Task: estimate the ML-r²SCAN+rVV10 result for Sc₂RhGa [P4/mmm, No. 123].
Answer: absorptive part of the interband relative permittivity at 2 eV 15.8